Surrogate-model predictions for materials that may not exist (not simulated directly):

Compound; Method; Remark; n-type Schottky barrier [eV]
YAu–AlSb(110) interface; ML-r2SCAN with HSE06 band edges; this method failed a lab check; 0.73